Values estimated by a neural network for materials that may not exist (not simulated directly):

ML-DFT (r2SCAN) predicts that NaBH4 in P42/nmc (at 300 K) has a lattice thermal conductivity without isotope scattering of 2.52 W/(m K).
ML-r2SCAN+rVV10 predicts that a single Bi ↔ S site swap in Bi$_4$S$_3$ in R$\bar{3}$m, #166 (charge: 0) has an energy cost of swapping two nearby atoms of -0.04 eV.
ML-hybrid DFT (HSE06) predicts that amorphous Ge$_{0.15}$Si$_{0.1}$As$_{0.32}$Se$_{0.43}$ (remark: a learned potential made the glass) has an estimated E$_g$ (without band tails) of 2.04 eV.
ML-DFT (r2SCAN) predicts that the (110) face of Ra$_2$LaAsO$_6$ in Fm$\bar{3}$m, #225 has an E$_{vac}$ − E$_{VBM}$ of 5.07 eV.
ML-DFT (r2SCAN) gives K6SeS2 in Immm an effective mass of electrons of 0.39 mₑ.
ML-r2SCAN+U predicts that Bi3NiAl2O9 in P321 has an estimated electronic band gap of 0.00 eV.
ML-r2SCAN with HSE06's shift gives amorphous SiLaZrO$_x$N$_y$ (Si:La:Zr = 67:20:13, O:N = 84:16) (remark: a learned potential made the glass; this method failed a lab check) an estimated E$_{Tauc}$ of 4.83 eV.
ML-DFT (r2SCAN) gives Mg$_3$Sc$_9$Nb$_4$C$_3$N$_3$ in I4/mmm, #139 a room-temperature resistivity of 47 μΩ·cm.
ML-DFT (r2SCAN) gives the (1$\bar{1}$0) face of Ag$_2$S$_2$O$_5$ in P1, #1 an E$_{vac}$ − E$_{VBM}$ of 6.05 eV.
ML-r2SCAN+U gives CoZnMn$_3$O$_8$ in Cm, #8 an effective mass of electrons of 1.62 mₑ.
ML-DFT (r2SCAN) gives Rb$_2$TlSbO$_3$ in P2$_1$3, #198 an estimated electronic band gap of 2.57 eV.
ML-hybrid DFT (HSE06) gives Na$_3$F$_8$ in P2$_1$/c, #14 an electronic dielectric constant of 2.22.
ML-r2SCAN with HSE06 band edges gives a BaGe/Si(111) Schottky contact (remark: this method failed a lab check) an electron Schottky barrier of 0.61 eV.
ML-r2SCAN+rVV10 with HSE06 band edges gives As vacancy in SiAs in C2/m (remark: further charges may be stable) a (+1/0) thermodynamic transition level above the valence band edge of 0.14 eV.
ML-DFT (r2SCAN) gives Ca3Ni2Si4I in P4/mmm an incompressibility of 60 GPa.
ML-DFT (r2SCAN) gives a neutral Ga vacancy defect in LaFeGa$_2$ in Cmcm, #63 (Ga-rich conditions) a formation energy of 1.71 eV.
an ML model of the study of a defect (r2SCAN+rVV10, against HSE06's band edges) predicts that interstitial B in Ba2Ca4Al9Ga3Sb16 in P21 (remark: further charges may be stable) has an E$_{form}$ (mid-gap Fermi level, growth conditions favoring the defect) of 2.93 eV.
ML-r2SCAN+D3 predicts that amorphous Ga$_{0.24}$Ge$_{0.08}$Se$_{0.41}$S$_{0.27}$ (remark: a learned potential made the glass) has a formation energy per atom (ΔE$_f$) of -0.41 eV/atom.
ML-DFT (r2SCAN) predicts that Ce$_3$Fe$_3$CuSn$_4$Ge$_3$ in F$\bar{4}$3m, #216 has an estimated electronic band gap of 0.00 eV.
ML-r2SCAN+rVV10 gives Ra3Sr3Sn2O2 in Pmma an E$_f$ of -1.61 eV/atom.
ML-r2SCAN with HSE06 band edges predicts that a C atom occupying an O lattice site in rock-salt NiO (at the chemical potential limit most favorable to the defect) (remark: further charges may be stable) has a defect formation enthalpy with the Fermi energy at midgap of 4.88 eV.
ML-r2SCAN+rVV10 with HSE06 band edges predicts that Mg$_3$BN$_3$(10$\bar{1}$0) [P6$_3$/mmc] covered by Th$_3$N$_4$(01$\bar{1}$5) [R$\bar{3}$m] has a valence band offset (film relative to the substrate) of 0.84 eV.
ML-DFT (r2SCAN) gives Ca(OH)Cl in P6$_3$mc, #186 (remark: without LO-TO splitting) a highest Γ-point phonon frequency of 3717 cm⁻¹.
ML-DFT (r2SCAN) predicts that LaAg$_2$Al$_{10}$ in Fmmm, #69 has a Drude plasma energy ħΩ_p of 5.83 eV.